Formula	Theory	Interface energy [J/m²]
CdSe (0001) with a CaAu5 overlayer	ML-DFT-r2SCAN	-0.34
AlGaN2 (000-1) with a C49-TiSi2 overlayer	ML-DFT-r2SCAN	0.62
β-Ga2O3 (001) with an YC2 overlayer	ML-DFT-r2SCAN	-1.87
Si (100) with a RuO2 overlayer, with interfacial Sn	ML-DFT-r2SCAN	-3.73